Estimated by a model fitted to DFT

surrogate r²SCAN+rVV10 run on C2/m Ga2O3(100) on R-3m LaCuO2(01-12) finished: work of interfacial separation = 0.9 J m⁻²
surrogate r²SCAN+rVV10 run on In(101)/MgO(001) interface (remark: this method failed a lab check: a work of adhesion's change between two substrates) finished: work of separation (WoS) = 0.4 J m⁻²
surrogate r²SCAN+rVV10 run on NbIr(101)/IrGe(001) interface finished: work of interfacial separation = 3.4 J m⁻²
surrogate r²SCAN+rVV10 run on NbGe2(10-11)/monoclinic BiVO4(010) interface (remark: this method failed a lab check: work of separation) finished: work of interfacial separation = 1.1 J m⁻²
surrogate r²SCAN+rVV10 run on LiF(100)/SnF4(001) interface finished: work of interfacial separation = 0.1 J m⁻²
surrogate r²SCAN+rVV10 run on P6/mmm YGa2(11-20) on P-43m Cu3VS4(110) (remark: this method failed a lab check: work of separation) finished: work of interfacial separation = 1.7 J m⁻²
surrogate r²SCAN+rVV10 run on Pm-3m ScRh3(110) on I41/amd Sn(100) finished: work of interfacial separation = 3.6 J m⁻²
surrogate r²SCAN+rVV10 run on TaIr3(111)/SrTe(100) interface (remark: this method failed a lab check: work of separation) finished: work of interfacial separation = 1.4 J m⁻²
surrogate r²SCAN+rVV10 run on Fd-3m Si(111) on Fm-3m Li3Sb(100) finished: work of interfacial separation = 1.8 J m⁻²
surrogate r²SCAN+rVV10 run on Ti2C(111)/RuAl(100) interface finished: work of interfacial separation = 6.1 J m⁻²
surrogate r²SCAN+rVV10 run on V2AlC(0001)/ZnTe(110) interface (remark: this method failed a lab check: work of separation) finished: work of interfacial separation = 2.3 J m⁻²
surrogate r²SCAN+rVV10 run on CoGa(110)/MoSi2(110) interface finished: work of interfacial separation = 3.6 J m⁻²
surrogate r²SCAN+rVV10 run on BeS(110)/CaMoO4(101) interface finished: work of interfacial separation = 0.8 J m⁻²
surrogate r²SCAN+rVV10 run on Ce(001)/NiSi(011) interface (remark: this method has passed no lab check, and failed one on pairs that react) finished: work of separation (WoS) = 3.3 J m⁻²
surrogate r²SCAN+rVV10 run on BaF2(110)/La2Hf2O7(110) interface finished: work of interfacial separation = 0.7 J m⁻²
surrogate r²SCAN+rVV10 run on Im-3m Li(100) on Pm-3m TiIr3(100) finished: work of interfacial separation = 3.4 J m⁻²
surrogate r²SCAN+rVV10 run on Re(10-10)/GaAs(111)A interface (remark: this method failed a lab check: work of separation) finished: work of interfacial separation = 2.6 J m⁻²
surrogate r²SCAN+rVV10 run on Fdd2 Y3Ge5(001) on P63mc KSnAs(10-10) (remark: this method failed a lab check: work of separation) finished: work of interfacial separation = 0.9 J m⁻²
surrogate r²SCAN+rVV10 run on P63/mmc ZrNi3(10-10) on Pm-3m YZn(111) finished: work of interfacial separation = 3.5 J m⁻²
surrogate r²SCAN+rVV10 run on Im-3m K(111) on R-3m Sr2NBr(0001) (remark: this method failed a lab check: work of separation) finished: work of interfacial separation = 0.4 J m⁻²
surrogate r²SCAN+rVV10 run on As2O5(100)/SrTiO3(100) interface finished: work of interfacial separation = 1.7 J m⁻²
surrogate r²SCAN+rVV10 run on I41md TaP(101) on Pnna GeAsSe(001) (remark: this method failed a lab check: work of separation) finished: work of interfacial separation = 1.2 J m⁻²
surrogate r²SCAN+rVV10 run on Pm-3m YAg(111) on Pm-3m NdB6(111) finished: work of interfacial separation = 2 J m⁻²
surrogate r²SCAN+rVV10 run on Au(111)/Cu2HgGeS4(110) interface (remark: this method failed a lab check: work of separation) finished: work of interfacial separation = 1 J m⁻²
surrogate r²SCAN+rVV10 run on Sc(0001)/tetragonal zirconia-structured ZrO2(001) interface (remark: this method failed a lab check: a work of adhesion's change between two substrates) finished: work of separation (WoS) = 2.6 J m⁻²
surrogate r²SCAN+rVV10 run on Cu(111)/PdCoO2(01−12) interface (remark: this method has passed no lab check, and failed one on pairs that react) finished: work of separation (WoS) = 2.1 J m⁻²
surrogate r²SCAN+rVV10 run on ThIr5(0001)/GaS(0001) interface (remark: this method failed a lab check: work of separation) finished: work of interfacial separation = 1.4 J m⁻²
surrogate r²SCAN+rVV10 run on P63/mmc Cd(0001) on Fd-3m ZrW2(100) finished: work of interfacial separation = 3 J m⁻²
surrogate r²SCAN+rVV10 run on YPt3(100)/TiAlN2(001) [rock salt (100)] interface finished: work of interfacial separation = 3.8 J m⁻²
surrogate r²SCAN+rVV10 run on Ir(001)/TaB(111) interface (remark: this method has passed no lab check, and failed one on pairs that react) finished: work of separation (WoS) = 6.2 J m⁻²
surrogate r²SCAN+rVV10 run on BaZrN2(001)/Co3O4(100) interface finished: work of interfacial separation = 2.9 J m⁻²
surrogate r²SCAN+rVV10 run on TiB2(0001)/Re(10-10) interface finished: work of interfacial separation = 6.1 J m⁻²